Estimated by a model fitted to DFT

According to estimated r²SCAN+rVV10, cubic Ra(110) grown on cubic Al(110) has a work of separation (WoS) of 1.26 J/m².